Estimated by a model fitted to DFT

ML-HSE06 predicts that the Al-Sn pair (AlSi–SnSi) in 4H-silicon carbide in P6_3mc has a binding energy of the complex for Al_Si^{-1} + Sn_Si^{0} ⇌ (Al_Si–Sn_Si)^{-1} (positive = bound) of -0.04 eV. ML-predicted HSE06 gives the In-Na pair (In_Hf–Na_i) in monoclinic hafnium dioxide a binding energy of the complex for Fermi level at the host's own trapped hole's level (positive = bound) of 0.02 eV. surrogate HSE06 predicts that C on O's site next to Sc on Ga's site in β-Ga2O3 in C2/m has a binding energy of the complex for Fermi level at the host's own trapped hole's level (positive = bound) of -0.79 eV. estimated HSE06 gives the Na-Zr pair (NaMo–ZrMo) in 2H-molybdenum(IV) sulfide in P6_3/mmc a binding energy of the complex for Na_Mo^{-1} + Zr_Mo^{-2} + h⁺ ⇌ (Na_Mo–Zr_Mo)^{-2} (positive = bound) of 0.44 eV. ML-HSE06 predicts that the Be-O pair (Be_Hf–O_i) in ordered Hf0.5Zr0.5O2 in Pc (an ordered alloy) has a binding energy of the complex for neutral defects (positive = bound) of 2.02 eV. ML-predicted HSE06 predicts that the K-Si pair (KAl–SiAl) in theta-aluminium oxide has a binding energy of the complex for neutral defects (positive = bound) of 5.56 eV. ML-HSE06 predicts that Li on Zn's site next to P on O's site in wurtzite ZnO in P63mc has a binding energy of the complex for Li_Zn^{0} + P_O^{+3} + 2 h⁺ ⇌ (Li_Zn–P_O)^{+5} (positive = bound) of 4.21 eV. estimated HSE06 predicts that a complex of an In-on-Ce substitution and a Fe-on-Ce substitution in fluorite ceric oxide has a binding energy of the complex for Fe_Ce^{-2} + In_Ce^{-1} ⇌ (Fe_Ce–In_Ce)^{-3} (positive = bound) of 0.05 eV. estimated HSE06 predicts that the Cd-Si pair (CdAl–SiN) in 2H-aluminum nitride has a binding energy of the complex for neutral defects (positive = bound) of 2.39 eV. ML-estimated HSE06 gives the C-Ti pair (CO–TiHf) in hafnon (hafnium orthosilicate) a binding energy of the complex for C_O^{+3} + Ti_Hf^{0} ⇌ (C_O–Ti_Hf)^{+3} (positive = bound) of 1.36 eV. ML-HSE06 gives the Li-vacancy pair (LiGa–VGa) in zinc-blende gallium(III) arsenide in F-43m a binding energy of the complex for Fermi energy at mid-gap (positive = bound) of -0.12 eV. surrogate HSE06 gives the As-La pair (AsSi–LaSi) in β-silicon nitride a binding energy of the complex for As_Si^{-3} + La_Si^{-1} ⇌ (As_Si–La_Si)^{-4} (positive = bound) of -0.9 eV. surrogate HSE06 predicts that the Fe-Re pair (FeW–ReW) in 2H-tungsten diselenide in P6_3/mmc has a binding energy of the complex for Fe_W^{-2} + Re_W^{+1} ⇌ (Fe_W–Re_W)^{-1} (positive = bound) of 0.88 eV. surrogate HSE06 gives the S-O pair (S_Ge–O_i) in germanium-I a binding energy of the complex for neutral defects (positive = bound) of 0.62 eV. estimated HSE06 gives the K-Li pair (KGa–LiGa) in hexagonal gallium(III) nitride a binding energy of the complex for K_Ga^{-1} + Li_Ga^{-1} ⇌ (K_Ga–Li_Ga)^{-2} (positive = bound) of 0.94 eV. surrogate HSE06 gives W on Sn's site next to a vacancy of O in rutile SnO2 in P42/mnm a binding energy of the complex for W_Sn^{0} + V_O^{0} ⇌ (W_Sn–V_O)^{0} (positive = bound) of 0.54 eV. ML-HSE06 gives the Sn-vacancy pair (SnSi–VO) in disilicon dinitride oxide (Si2N2O) in Cmc2_1 a binding energy of the complex for Sn_Si^{0} + V_O^{+2} ⇌ (Sn_Si–V_O)^{+2} (positive = bound) of 1.16 eV. ML-predicted HSE06 gives the Mg-Sr pair (MgCu–SrCu) in cuprite dicopper oxide a binding energy of the complex for neutral defects (positive = bound) of 1.08 eV. ML-HSE06 predicts that the Ge-N pair (Ge_Ti–N_i) in anatase titania in I4_1/amd has a binding energy of the complex for Ge_Ti^{0} + N_i^{-1} ⇌ (Ge_Ti–N_i)^{-1} (positive = bound) of 0.12 eV. ML-estimated HSE06 gives the S-Mn pair (S_O–Mn_i) in bixbyite indium sesquioxide a binding energy of the complex for Fermi level at the host's own trapped hole's level (positive = bound) of -4.38 eV. ML-predicted HSE06 gives C on Si's site next to Ta on Si's site in diamond cubic Si in Fd-3m a binding energy of the complex for C_Si^{0} + Ta_Si^{+1} ⇌ (C_Si–Ta_Si)^{+1} (positive = bound) of 0.21 eV. estimated HSE06 gives the F-Sr pair (FN–SrB) in hexagonal boron nitride a binding energy of the complex for F_N^{-1} + Sr_B^{-1} ⇌ (F_N–Sr_B)^{-2} (positive = bound) of 3.46 eV. ML-predicted HSE06 predicts that Ba on Zr's site next to interstitial Mn in monoclinic ZrO2 in P21/c has a binding energy of the complex for neutral defects (positive = bound) of 4.26 eV. ML-predicted HSE06 predicts that the Zn-Cl pair (Zn_Y–Cl_i) in cubic yttrium(III) oxide has a binding energy of the complex for Zn_Y^{+1} + Cl_i^{+1} ⇌ (Zn_Y–Cl_i)^{+2} (positive = bound) of 0.95 eV.